Properties predicted by machine learning for possibly hypothetical materials (not simulated directly).

crystal; symmetry; system; method; remark; result
In0.625Ga0.375P/Zn0.6875Mg0.3125Se on GaAs(001); -; -; ML-HSE06+SOC; this method failed a lab check; electron barrier from the first layer into the second 0.17 eV
amorphous As14Ga26Ge17Te27Se16; -; -; an ML model of a learned potential; -; density 4.96 g/cm³
trigonal Be₅HgMg₃S₉; #143; -; ML-DFT (r2SCAN); -; hole mass 1.34 m_e
V3Ir on diamond(111); -; -; ML-r2SCAN with HSE06 band edges; this method failed a lab check; electron barrier 3.92 eV
Pmmn Ag3Sn(001) on P63mc BeO(10-10); -; -; ML-r2SCAN+rVV10; this method failed a lab check; work of separation 0.54 J/m²
interface between LaOs and amorphous HfSiO₄; -; -; ML-DFT (r2SCAN); "a learned potential made the glass; this method failed a lab check"; effective work function 3.69 eV
amorphous GeSiTeS (atomic ratio Ge:Si:Te:S = 21:21:15:43); -; -; ML-r2SCAN+D3; a learned potential made the glass; formation energy -0.34 eV/atom
tetragonal AlLiPt₂; #123; -; ML-DFT (r2SCAN); -; resistivity at 300 K 4.8 μΩ cm
monoclinic Ni₁₅O₁₄; #12; -; ML-DFT (r2SCAN); -; predicted band gap 0.05 eV
triclinic Mg₃N₅PSi; #1; (111̄) slab; ML-DFT (r2SCAN); -; ionization potential 4.42 eV
Zn4Te3Se; R3m; -; ML-r2SCAN, quasi-harmonic to first order; -; mean linear thermal expansion at 300 K by r2SCAN 8.5 10⁻⁶/K
Cu(001)/Li₂O(110) interface; -; -; ML-r2SCAN+rVV10 with HSE06 band edges; -; electron barrier 3.50 eV
Pd4Au4P; Pmc21; -; ML-DFT (r2SCAN); -; shear modulus 28.3 GPa
cubic ZnO (zinc oxide); #216; substitutional F impurity at the O site, in the growth that favours it most; ML-r2SCAN with HSE06 band edges; further charges may be stable; formation energy with Fermi level in mid gap -0.76 eV
SrCaTb2Ag2Se3S3; Cmcm; -; ML-r2SCAN+rVV10; without LO-TO splitting; highest zone-center phonon 283 cm-1
monoclinic AsDySb₂Se₆; #11; (100) slab; ML-r2SCAN+rVV10; 4f levels left out; ionization potential 5.15 eV
orthorhombic EuGa₃La₂O₉; #57; -; ML-DFT (r2SCAN); -; hole mass 6.8 m_e
H6C8N; P21/c; at 300 K; ML-DFT (r2SCAN); -; isotopically pure lattice thermal conductivity 2.14 W/(m K)
tetragonal Ba₂Ge₃O₂₅SrTi₈; #139; -; ML-DFT (r2SCAN); -; mean lattice thermal conductivity with one isotope of each element at 300 K by the Boltzmann equation in r2SCAN 3.5 W/(m K)
amorphous Y50Sb34Ta16 oxynitride with 34% N; -; -; ML-DFT (r2SCAN); a learned potential made the glass; predicted gap with tail states 2.59 eV
triclinic Mn₄Zn₁₁; #2; vacancy-mediated Zn self-diffusion, path: the easiest; ML-r2SCAN on a learned potential's paths; -; migration barrier 0.42 eV
CdBeSe2; Pna21; Li on Cd's site, in the growth that favours it most; ML-r2SCAN with HSE06 band edges; further charges may be stable; formation energy with Fermi level in mid gap -0.20 eV
cubic BaInMnSr; #216; -; ML-DFT (r2SCAN); -; plasma frequency 2.86 eV
tetragonal FeMo₂OsTa₄; #136; -; ML-r2SCAN, from the Fermi surface; -; mean plasma frequency 3.69 eV